Q: What does ML-hybrid DFT (HSE06) give for interstitial Hg in HgSe [P3_221] (remark: further charges may be stable)?
A: The (+1/0) donor level above the valence band is 1.42 eV.

Q: What does ML-r2SCAN with HSE06 band edges give for Ca on As's site in Ca2AlAsO6 [P21/c] (remark: further charges may be stable)?
A: The (+1/0) donor level above the valence band is 0.76 eV.

Q: What does ML-DD-RSH-CAM give for Li incorporated on the Sr sublattice in SrAlInO4 [Pca2_1] (remark: further charges may be stable)?
A: The (+1/0) donor level above the valence band is 1.36 eV.

Q: What does ML-r2SCAN+rVV10 with HSE06 band edges give for La incorporated on the Bi sublattice in TlBi2Se3Cl [P2_1/m] (remark: further charges may be stable)?
A: The (+1/0) donor level above the valence band is 0.06 eV.

Q: What does ML-DD-RSH-CAM give for N incorporated on the P sublattice in AlSiP3 [Pnma] (remark: further charges may be stable)?
A: The (+1/0) donor level above the valence band is 0.01 eV.

Q: What does ML-hybrid DFT (HSE06) give for N on In's site in YIn3N4 [Cm] (remark: further charges may be stable)?
A: The (+1/0) donor level above the valence band is 1.16 eV.

Q: What does ML-DD-RSH-CAM give for interstitial Si in NiSiN2 [Cc] (remark: further charges may be stable)?
A: The (+1/0) donor level above the valence band is 2.43 eV.

Q: What does ML-r2SCAN with HSE06 band edges give for Co incorporated on the Zn sublattice in ZnInAlO4 [Cmcm] (remark: further charges may be stable)?
A: The (+1/0) donor level above the valence band is 1.35 eV.

Q: What does ML-r2SCAN with HSE06 band edges give for C incorporated on the N sublattice in Sr5Ge2N6 [C2/c] (remark: further charges may be stable)?
A: The (+1/0) donor level above the valence band is 0.35 eV.

Q: What does ML-DD-RSH-CAM give for interstitial H in InAlN2 [Pmc21] (remark: further charges may be stable)?
A: The (+1/0) donor level above the valence band is 2.81 eV.

Task: estimate the ML-hybrid DFT (HSE06) result for Sc incorporated on the Se sublattice in In3AsSe3 [Cm] (remark: further charges may be stable).
Answer: (+1/0) donor level above the valence band 0.79 eV

Task: estimate the ML-hybrid DFT (HSE06) result for Sn incorporated on the In sublattice in InP [F-43m] (remark: further charges may be stable).
Answer: (+1/0) donor level above the valence band 1.41 eV

Task: estimate the ML-r2SCAN with HSE06 band edges result for interstitial N in Ca2NbN3 [C2/c] (remark: further charges may be stable).
Answer: (+1/0) donor level above the valence band 0.84 eV

Task: estimate the ML-r2SCAN with HSE06 band edges result for Pr incorporated on the Ba sublattice in BaO [P6_3/mmc] (remark: further charges may be stable; 4f levels left out).
Answer: (+1/0) donor level above the valence band 3.75 eV

Task: estimate the ML-r2SCAN+rVV10 with HSE06 band edges result for F incorporated on the O sublattice in PdSeO3 [C2/m] (remark: further charges may be stable).
Answer: (+1/0) donor level above the valence band 1.23 eV

Task: estimate the ML-hybrid DFT (HSE06) result for Fe on Cd's site in CdBe2Se3 [Fdd2] (remark: further charges may be stable).
Answer: (+1/0) donor level above the valence band 0.33 eV

Task: estimate the ML-r2SCAN with HSE06 band edges result for Br incorporated on the O sublattice in In(SeO3)(OH) [P-1] (remark: further charges may be stable).
Answer: (+1/0) donor level above the valence band 3.07 eV

Q: What does ML-r2SCAN with HSE06 band edges give for Cl incorporated on the O sublattice in benitoite-type KMgP3O9 (remark: further charges may be stable)?
A: The (+1/0) donor level above the valence band is 4.02 eV.

Q: What does ML-r2SCAN+rVV10 with HSE06 band edges give for Mg on Cu's site in CuCdAlTe3 [Cm] (remark: further charges may be stable)?
A: The (+1/0) donor level above the valence band is 1.49 eV.

Task: estimate the ML-r2SCAN+rVV10 with HSE06 band edges result for Cd vacancy in RbCdBr3 [Pnma] (remark: further charges may be stable).
Answer: (+1/0) donor level above the valence band 0.66 eV

Task: estimate the ML-r2SCAN+rVV10 with HSE06 band edges result for a La-on-Sr antisite in SrLaPTe [R3m] (remark: further charges may be stable).
Answer: (+1/0) donor level above the valence band 1.29 eV

Task: estimate the ML-r2SCAN+rVV10 with HSE06 band edges result for F incorporated on the S sublattice in BiScS3 [P2_1/m] (remark: further charges may be stable).
Answer: (+1/0) donor level above the valence band 1.68 eV

Q: What does ML-r2SCAN with HSE06 band edges give for interstitial Ti in BaTi5O11 [P2_1/c] (remark: further charges may be stable)?
A: The (+1/0) donor level above the valence band is 4.00 eV.

Task: estimate the ML-r2SCAN with HSE06 band edges result for Ce incorporated on the La sublattice in Sr2LaF7 [R3m] (remark: further charges may be stable).
Answer: (+1/0) donor level above the valence band 3.97 eV